Machine-learning estimates, not calculations

Within surrogate r²SCAN+rVV10, Hf₂Ge (101) (I4/mcm)/BaZnO₂ (10-10) (P3₁21) (remark: this method failed a lab check: work of separation) is found to have a work of separation per unit area of 2.7 J m-2.

the Al (001)–rock salt-type HfN (001) interface was studied in surrogate r²SCAN+rVV10 (remark: this method has passed no lab check, and failed one on pairs that react), where its interface separation energy equals 2.1 J m-2.

CoPt (100) (P4/mmm)/Bi₃Se₄ (0001) (R-3m) was studied in surrogate r²SCAN+rVV10, where its work of separation per unit area equals 2.2 J m-2.

Within surrogate r²SCAN+rVV10, the Ba (110)–ζ-Fe2N-type Mo₂C (101) interface (remark: this method has passed no lab check, and failed one on pairs that react) is found to have an interface separation energy of 2.1 J m-2.